Estimates, from a fitted model

For each compound: ML-estimated Debye temperature [K]; ML-estimated α_L [10⁻⁶/K]; ML-estimated polycrystalline shear modulus [gigapascals]; ML-estimated room-temperature thermal conductivity [W/(m K)]
S₀.₉₉O₀.₀₁ (space group C2/c): 181, 33, 5.7, 2.03
Ni₀.₂₆Rh₀.₇₄: 464, 10, 122, 97
Li2MgAl: 442, 29, 22.2, 62
RhBr₃ (space group Pmmn): 152, 24, 11.5, 2.05
NbCoTe₁.₈Se₀.₂: 211, 14, 27.2, 1.81
TaSe₁.₆₃Te₀.₃₇: 178, 11, 25.9, 4.68
ZrGePt2O8: 464, 4.2, 90, 10.2
IrGa₁₂Tb₄: 326, 15, 56, 18.1
Y2Er: 209, 10, 25.8, 10.4
Y₆Ni₂.₂₇Al₀.₇₃: 238, 14, 21.7, 1.65
As0.15P0.85: 291, 9, 22.1, 12.2
NiMg₃: 380, 19, 27.3, 62
Sn₁₂Bi₄La: 160, 17, 18.9, 8.9
Zn₀.₁₇₈₅Hg₀.₅₃₅₅Ga₀.₁₉₅S: 202, 7.0, 20.9, 0.77
Na₂BAs: 291, 28, 16.1, 4.02
Al0.909Fe0.101Co0.495Cu0.495: 489, 13, 80, 17.4
TlSb₂: 133, 17, 14.0, 5.1
S₀.₂₅Ni₄.₇₅Sb₂: 311, 15, 52, 15.5
CeY0.2Pt0.8Sn2: 222, 14, 37.5, 3.81
Cr₂SrP₂: 345, 15, 40.5, 18.5
SrSi2(BSe4)2: 224, 13, 17.0, 1.05
Ru₄AgCe: 247, 8, 50, 11.2
Nb₀.₈Co₀.₉₇SbRu₀.₀₃: 362, 9, 72, 5.4
Cu₅In₈: 229, 20, 29.0, 72
Mo₆Sc₆C (space group Fd3̄m): 321, 7.1, 48.5, 9.5
Cu₂Ru₆Tm₃: 280, 10, 61, 18.3
Te3P2: 176, 18, 17.2, 1.65
Tl₂Co₂Na₂S₅: 196, 20, 13.7, 1.01
Pt₄MgLu: 251, 10, 75, 14.2
Mg0.6Pb0.4: 197, 23, 16.9, 11.9
HfNbSe: 289, 10, 63, 10.4
Y₃Rh₀.₉₂Ir₀.₀₈Ge: 249, 12, 33.6, 1.21